Compound  Theory  Remark  Estimated Tauc gap [eV]
amorphous 77.3SiO2-12.9B2O3-9.8Al2O3 (mol%)  ML-r2SCAN with HSE06's shift  a learned potential made the glass; this method failed a lab check  7.39
a-Si0.71Zr0.29O0.938N0.708  ML-r2SCAN with HSE06's shift  a learned potential made the glass; this method failed a lab check  3.81
amorphous Ni59Si32B9 oxynitride with 13% N  ML-r2SCAN with HSE06's shift  a learned potential made the glass; this method failed a lab check  4.30
a-Si0.62Nb0.38O1.76N0.287  ML-r2SCAN with HSE06's shift  a learned potential made the glass; this method failed a lab check  3.93
a-Mg0.35Hf0.33Al0.25Ba0.07O1.189N0.178  ML-r2SCAN with HSE06's shift  a learned potential made the glass; this method failed a lab check  4.48
a-Ge48Sb6Si3Se43  ML-r2SCAN with HSE06's shift  a learned potential made the glass; this method failed a lab check  0.67
amorphous 81SnO2-14.9In2O3-4.2Ga2O3 (mol%)  ML-r2SCAN with HSE06's shift  a learned potential made the glass; this method failed a lab check  2.18
amorphous 55Al2O3-20.2ZrO2-15.5CaO-9.3ZnO (mol%)  ML-r2SCAN with HSE06's shift  a learned potential made the glass; this method failed a lab check  5.54